According to an ML model of the study of adsorption in HSE06+D4 (starting from r2SCAN's structures), the (010) surface of Fe2Mo3O12 in Pbcn has an adsorption energy of OH by HSE06+D4 of 2.2 eV. At the ML-RPBE level, the (310) surface of Pt2Ni5Zn in I4/mmm shows an adsorption energy of O by RPBE of 0.3 eV.